Surrogate-model predictions

{"formula": "V2Se9 (110) [C2/c] on CZTSe (001) [I-4]", "xc": "ML-estimated r2SCAN+rVV10", "work of separation [J/m²]": 0.57}
{"formula": "P213 RhSi(100) on R-3m MgCN2(01-12)", "xc": "ML-estimated r2SCAN+rVV10", "remark": "this method failed a lab check: work of separation", "work of separation [J/m²]": 0.63}
{"formula": "Pt2Ge3 (100) [Pnma] on gallium antimonide (110) [F-43m]", "xc": "ML-estimated r2SCAN+rVV10", "remark": "this method failed a lab check: work of separation", "work of separation [J/m²]": 1.63}
{"formula": "Ti2AlN (0001) [P6_3/mmc] on Ta6S (10-1) [C2/c]", "xc": "ML-estimated r2SCAN+rVV10", "work of separation [J/m²]": 4.11}
{"formula": "barium magnesium tungstate (111) [Fm-3m] on strontium carbonate (001) [Pnma]", "xc": "ML-estimated r2SCAN+rVV10", "work of separation [J/m²]": 1.57}
{"formula": "titanium digermanide (001) [Fddd] on PdCoO2 (0001) [R-3m]", "xc": "ML-estimated r2SCAN+rVV10", "work of separation [J/m²]": 5.08}
{"formula": "AgMg (110)/lanthanum hexaboride (111) interface", "xc": "ML-estimated r2SCAN+rVV10", "remark": "this method has passed no lab check, and failed one on pairs that react", "work of separation [J/m²]": 1.54}
{"formula": "P4132 Nb3Al2C(100) on Fm-3m BaTe(100)", "xc": "ML-estimated r2SCAN+rVV10", "remark": "this method failed a lab check: work of separation", "work of separation [J/m²]": 1.42}
{"formula": "LaPd3 (100) [Pm-3m] on titanium carbide (100) [Fm-3m]", "xc": "ML-estimated r2SCAN+rVV10", "work of separation [J/m²]": 3.05}
{"formula": "TmAu (100) [Pm-3m] on zirconium nitride (100) [Fm-3m]", "xc": "ML-estimated r2SCAN+rVV10", "work of separation [J/m²]": 2.24}
{"formula": "ruthenium aluminide (110) [Pm-3m] on silver subfluoride (10-10) [P-3m1]", "xc": "ML-estimated r2SCAN+rVV10", "work of separation [J/m²]": 2.33}
{"formula": "cobalt digermanide (201) [Cmce] on Co2FeAl (110) [Fm-3m]", "xc": "ML-estimated r2SCAN+rVV10", "work of separation [J/m²]": 3.69}
{"formula": "copper zinc germanium selenide (001) [I-42m] on barium tungstate (001) [I4_1/a]", "xc": "ML-estimated r2SCAN+rVV10", "work of separation [J/m²]": 0.56}
{"formula": "Pm-3m YPd3(111) on Fm-3m Cu(100)", "xc": "ML-estimated r2SCAN+rVV10", "work of separation [J/m²]": 3.29}
{"formula": "cesium lead bromide (010) [Pnma] on praseodymium oxyselenide (01-11) [P-3m1]", "xc": "ML-estimated r2SCAN+rVV10", "work of separation [J/m²]": 0.55}
{"formula": "ScRh3 (100) [Pm-3m] on LaMg2 (100) [Fd-3m]", "xc": "ML-estimated r2SCAN+rVV10", "work of separation [J/m²]": 3.9}
{"formula": "cadmium cyanamide (11-20) [R-3m] on Ag2BaGeS4 (110) [I-42m]", "xc": "ML-estimated r2SCAN+rVV10", "work of separation [J/m²]": 0.73}
{"formula": "Pt2Te3 (0001) [R-3m] on sodium (110) [Im-3m]", "xc": "ML-estimated r2SCAN+rVV10", "work of separation [J/m²]": 0.9}
{"formula": "lead (001)/yttrium hexaboride (111) interface", "xc": "ML-estimated r2SCAN+rVV10", "remark": "this method has passed no lab check, and failed one on pairs that react", "work of separation [J/m²]": 0.71}
{"formula": "actinium (100) [Fm-3m] on Sc3InN (100) [Pm-3m]", "xc": "ML-estimated r2SCAN+rVV10", "work of separation [J/m²]": 1.57}
{"formula": "chromium antimonide (0001) [P6_3/mmc] on indium monoselenide (0001) [P6_3/mmc]", "xc": "ML-estimated r2SCAN+rVV10", "remark": "this method failed a lab check: work of separation", "work of separation [J/m²]": 1.67}
{"formula": "Rh(111) on W2C(101) (ζ-Fe2N structure)", "xc": "ML-estimated r2SCAN+rVV10", "remark": "this method has passed no lab check, and failed one on pairs that react", "work of separation [J/m²]": 4.86}
{"formula": "nickel carbide (01-12) [R-3c] on molybdenum phosphide (10-10) [P-6m2]", "xc": "ML-estimated r2SCAN+rVV10", "work of separation [J/m²]": 3.93}
{"formula": "ditungsten carbide (111) [Pbcn] on zinc germanium nitride (100) [Pna2_1]", "xc": "ML-estimated r2SCAN+rVV10", "remark": "this method failed a lab check: work of separation", "work of separation [J/m²]": 2.95}